# Surrogate-model predictions for known or invented materials (not calculations)

ML-r2SCAN with HSE06 band edges predicts that a carbon-on-phosphorus substitution in GaP (gallium(III) phosphide) (F4̄3m) (remark: further charges may be stable) has a transition level above valence band (0/-1) of 0.04 eV. ML-DD-RSH-CAM predicts that O on I's site in ScOI (Pmmn) (remark: further charges may be stable) has a transition level above valence band (0/-1) of 1.29 eV. ML-HSE06 gives Al on Ti's site in Ca4TiN4 (P-1) (remark: further charges may be stable) a transition level above valence band (0/-1) of 0.60 eV. ML-r2SCAN with HSE06 band edges predicts that a lithium-on-beryllium substitution in BeGeN₂ (Pna2₁) (remark: further charges may be stable) has a transition level above valence band (0/-1) of 0.74 eV. ML-r2SCAN with HSE06 band edges predicts that a silicon-on-nitrogen substitution in Sr₂TaN₃ (C2/c) (remark: further charges may be stable) has a transition level above valence band (0/-1) of 1.80 eV. ML-r2SCAN+rVV10 with HSE06 band edges predicts that Ni on Mg's site in MgHg2ZnTe4 (I-42m) (remark: further charges may be stable) has a transition level above valence band (0/-1) of 0.98 eV. ML-r2SCAN with HSE06 band edges gives Al on Zr's site in Ba3Zr2O7 (I4/mmm) (remark: further charges may be stable) a transition level above valence band (0/-1) of 1.11 eV. ML-HSE06 predicts that a fluorine-on-oxygen substitution in Li₂O₂ (dilithium peroxide) (P6₃/mmc) (remark: further charges may be stable) has a transition level above valence band (0/-1) of 1.47 eV. ML-r2SCAN with HSE06 band edges gives a magnesium-on-indium substitution in ordered In₀.₅Al₀.₅N (I4̄2d) (remark: further charges may be stable) a transition level above valence band (0/-1) of 0.56 eV. ML-HSE06 predicts that Ni on Ho's site in NaHoNiWO6 (P21) (remark: further charges may be stable; 4f levels left out) has a transition level above valence band (0/-1) of 0.86 eV. ML-DD-RSH-CAM predicts that interstitial F in NaSrF3 (Pm-3m) (remark: further charges may be stable) has a transition level above valence band (0/-1) of 4.00 eV. ML-r2SCAN+rVV10 with HSE06 band edges predicts that a chlorine-on-sulfur substitution in RbNaS (Pmmn) (remark: further charges may be stable) has a transition level above valence band (0/-1) of 3.62 eV. ML-DD-RSH-CAM gives a vacancy on the fluorine sublattice in SrTaF₇ (Pa3̄) (remark: further charges may be stable) a transition level above valence band (0/-1) of 9.34 eV. ML-HSE06 gives antisite indium on the zinc sublattice in ZnInHfN₃ (Cmc2₁) (remark: further charges may be stable) a transition level above valence band (0/-1) of 2.48 eV. ML-r2SCAN with HSE06 band edges predicts that Ce vacancy in CeBiOS2 (R-3m) (remark: further charges may be stable) has a transition level above valence band (0/-1) of 0.49 eV. ML-HSE06 predicts that a molybdenum-on-tantalum substitution in TaNb₂VAg₁₂Te₈S₈ (C2/c) (remark: further charges may be stable) has a transition level above valence band (0/-1) of 1.15 eV. ML-r2SCAN with HSE06 band edges gives an yttrium-on-zirconium substitution in o-trizirconium tetranitride (remark: further charges may be stable) a transition level above valence band (0/-1) of 0.00 eV. ML-r2SCAN with HSE06 band edges gives a titanium-on-tantalum substitution in Ta₂Pd₃S₈ (Pbam) (remark: further charges may be stable) a transition level above valence band (0/-1) of 0.22 eV. ML-HSE06 predicts that Cr on Cd's site in Ag2CdGeTe4 (I-4) (remark: further charges may be stable) has a transition level above valence band (0/-1) of 0.67 eV. ML-DD-RSH-CAM predicts that a lithium-on-calcium substitution in cotunnite-type calcium difluoride (remark: further charges may be stable) has a transition level above valence band (0/-1) of 3.24 eV. ML-DD-RSH-CAM predicts that Li on Sr's site in Sr3Y4Ag6Ge5Te20 (P1) (remark: further charges may be stable) has a transition level above valence band (0/-1) of 0.05 eV. ML-r2SCAN with HSE06 band edges predicts that a magnesium-on-gallium substitution in Ga₂GeSe (I4̄2d) (remark: further charges may be stable) has a transition level above valence band (0/-1) of 0.36 eV. ML-r2SCAN with HSE06 band edges predicts that Li on Be's site in BeTe (F-43m) (remark: further charges may be stable) has a transition level above valence band (0/-1) of 0.13 eV. ML-HSE06 predicts that antisite tellurium on the sulfur sublattice in AgAlTeS (I2₁2₁2₁) (remark: further charges may be stable) has a transition level above valence band (0/-1) of 2.28 eV. ML-r2SCAN with HSE06 band edges gives antisite cadmium on the gallium sublattice in AgCd₂GaTe₄ (I4̄2m) (remark: further charges may be stable) a transition level above valence band (0/-1) of 0.05 eV. ML-r2SCAN with HSE06 band edges gives a vacancy on the hydrogen sublattice in RbZn₂(HPS₄)(PS₄) (P1̄) (remark: further charges may be stable) a transition level above valence band (0/-1) of 1.31 eV. ML-r2SCAN+rVV10 with HSE06 band edges gives a sulfur-on-scandium substitution in Sc₃GaTe₆ (Cmc2₁) (remark: further charges may be stable) a transition level above valence band (0/-1) of 0.30 eV. ML-HSE06 predicts that a vacancy on the tantalum sublattice in Zn₂TaN₃ (Imm2) (remark: further charges may be stable) has a transition level above valence band (0/-1) of 2.45 eV. ML-HSE06 predicts that Mn on Nb's site in Sr4Nb2O9 (P63/m) (remark: further charges may be stable) has a transition level above valence band (0/-1) of 1.32 eV. ML-r2SCAN+rVV10 with HSE06 band edges gives a cobalt-on-tin substitution in MgHgSn₂As₄ (I4̄) (remark: further charges may be stable) a transition level above valence band (0/-1) of 0.27 eV. ML-r2SCAN+rVV10 with HSE06 band edges predicts that a manganese-on-yttrium substitution in YF₅ (I4/m) (remark: further charges may be stable) has a transition level above valence band (0/-1) of 3.27 eV. ML-r2SCAN+rVV10 with HSE06 band edges gives Zn vacancy in C10H10N2P6Zn (C2/c) (remark: further charges may be stable) a transition level above valence band (0/-1) of 1.60 eV.